crystal; theory; remark; VBO (In0.1875Al0.3125Ga0.5Sb relative to In0.625Ga0.375As) [eV]
In0.1875Al0.3125Ga0.5Sb–InxGa1−xAs (x = 0.625) heterointerface, pseudomorphic on GaSb(001); ML-HSE06 with spin–orbit coupling; this method failed a lab check; 0.39